# A fitted model's guesses for possibly hypothetical materials

Crystal & Space group & System & Theory & Energy to exchange two nearby atoms [eV] \\
\hline
La$_{4}$YIr & F$\bar{4}$3m, #216 & La and Y on each other's sites, charge: 0 & ML-r2SCAN & -0.04 \\
Pb$_{7}$Ni$_{8}$FeI$_{8}$O$_{48}$ & P1, #1 & Pb and I on each other's sites, charge: 0 & ML-r2SCAN & 1.82 \\
Sr$_{3}$Ga$_{2}$O$_{6}$ & R$\bar{3}$c, #167 & Sr and Ga on each other's sites, charge: 0 & ML-r2SCAN & 3.09 \\
Pr(GeO$_{3}$)Cl & Pnma, #62 & Cl and O on each other's sites, charge: 0 & ML-r2SCAN & 3.21 \\
Ag$_{3}$AlGe$_{2}$ & P$\bar{4}$m2, #115 & Al and Ag on each other's sites, charge: 0 & ML-r2SCAN & 0.09 \\
CoIn & Pm$\bar{3}$m, #221 & Co and In on each other's sites, charge: 0 & ML-r2SCAN & 1.85 \\
InAl2N3 & Cmc21 & Al and In on each other's sites, charge: 0 & ML-r2SCAN & 1.02 \\
MgCaTe$_{2}$ & P$\bar{4}$m2, #115 & Mg and Ca on each other's sites, charge: 0 & ML-r2SCAN & -0.09 \\
Ga3Si3Ni3Ag & Pmma & Ag and Si on each other's sites, charge: 0 & ML-r2SCAN & 0.84 \\
HfZr$_{2}$ & P6/mmm, #191 & Zr and Hf on each other's sites, charge: 0 & ML-r2SCAN & 0.34 \\
Al$_{4}$Si$_{3}$ & R3, #146 & Al and Si on each other's sites, charge: 0 & ML-r2SCAN & 0.94 \\
Sr$_{3}$LaMn$_{4}$O$_{12}$ & Pmm2, #25 & La and Mn on each other's sites, charge: 0 & ML-r2SCAN+U & 4.40 \\